Crystal  Symmetry  Functional  Result
ZnPdRuPt  Pmmm  ML-DFT (r2SCAN)  elastic constant (C13) 183 GPa
Sn5Fe3La2  C2/m  ML-DFT (r2SCAN)  resistivity times mean free path along worst axis 59 ×10⁻¹⁶ Ω m²
Cs2CuCaCl6  I4/mmm  ML-DFT (r2SCAN)  largest atomic moment 0.6 μB
GdBiTiO5  Pbca  ML-r²SCAN shifted to the HSE06 gap  Abbe number 26